Estimates for ideal, clean interfaces

Within ML-estimated r2SCAN+rVV10, rhombohedral NiS(11-20)/orthorhombic BaTiO3(010) (remark: this method failed a lab check: work of separation) is found to have a work of separation (WoS) of 0.57 J/m².
tetragonal Ta2Ni(101)/orthorhombic InI(010) was studied in ML-estimated r2SCAN+rVV10 (remark: this method failed a lab check: work of separation), where its work of separation (WoS) equals 2.25 J/m².
Within ML-estimated r2SCAN+rVV10, TiSi2(010) (Fddd)/cubic BaNbO3(100) is found to have a work of separation (WoS) of 1.94 J/m².
Within ML-estimated r2SCAN+rVV10, cubic ScSb(100)/monoclinic Pt3Si(11-1) is found to have a work of separation (WoS) of 2.17 J/m².
Pnma SrZnO2(001) on R-3m CuAlO2(11-20) was studied in ML-estimated r2SCAN+rVV10, where its work of separation (WoS) equals 1.5 J/m².
tetragonal Sn(110)/rhombohedral Sr2NBr(10-14) was studied in ML-estimated r2SCAN+rVV10 (remark: this method failed a lab check: work of separation), where its work of separation (WoS) equals 0.87 J/m².
Within ML-estimated r2SCAN+rVV10, Pm-3m Sr3SnO(110) on Pbca HfO2(011) (remark: this method failed a lab check: work of separation) is found to have a work of separation (WoS) of 1.41 J/m².
Within ML-estimated r2SCAN+rVV10, cubic Ti2C(110)/tetragonal Cu2ZnGeSe4(101) (remark: this method failed a lab check: work of separation) is found to have a work of separation (WoS) of 3.57 J/m².
Within ML-estimated r2SCAN+rVV10, orthorhombic MgGeN2(010)/trigonal GeO2(10-10) is found to have a work of separation (WoS) of 2.92 J/m².
hexagonal Re(0001)/hexagonal YB2(11-20) was studied in ML-estimated r2SCAN+rVV10, where its work of separation (WoS) equals 3.78 J/m².
orthorhombic Pd3B(010)/hexagonal TaB2(0001) was studied in ML-estimated r2SCAN+rVV10, where its work of separation (WoS) equals 3.97 J/m².
Within ML-estimated r2SCAN+rVV10, cubic CoAl(100)/L12 ThRh3(100) is found to have a work of separation (WoS) of 6.49 J/m².